Estimated by a model fitted to DFT

ML-r²SCAN+rVV10 run on cubic GaP(110) on tetragonal MgF2(100) finished: interfacial work of separation = 0.3 J m-2
ML-r²SCAN+rVV10 run on cubic PtSn2(111) on tetragonal SrMoO4(001) (remark: this method failed a lab check: work of separation) finished: interfacial work of separation = 0.4 J m-2